{"compound": "K2Sr4Nb6S5O15", "space_group": "Pnma", "method": "ML-HSE06", "ε_∞": 4.6}
{"compound": "La6Co2Al", "space_group": "Immm", "method": "ML-r2SCAN", "bulk elastic modulus [GPa]": 38}
{"compound": "Ca6SnN2", "space_group": "C2/m", "method": "ML-r2SCAN+rVV10", "ħω_p [eV]": 1.7}
{"compound": "amorphous Si66Mo30Al4 oxynitride with 15% N", "method": "ML-r2SCAN with HSE06's shift", "remark": "a learned potential made the glass; this method failed a lab check", "predicted Tauc-plot optical bandgap [eV]": 3.9}
{"compound": "MnCr2O8", "space_group": "P1", "method": "ML-r2SCAN+U", "remark": "without LO-TO splitting", "highest Γ-point phonon frequency [cm⁻¹]": 1053}
{"compound": "Ta2AlC on InAs(001)", "method": "ML-r2SCAN", "specific interface energy γ_i [J m-2]": 0.6}
{"compound": "RaBe7In4Se14", "space_group": "P4/nmm", "method": "ML-r2SCAN+rVV10", "predicted energy gap [eV]": 1.6}
{"compound": "LaIrSn2(011) slab", "space_group": "Cmcm", "method": "an ML model of the study of adsorption in HSE06 (starting from r2SCAN's structures)", "HSE06 adsorption energy of H [eV]": -0.4}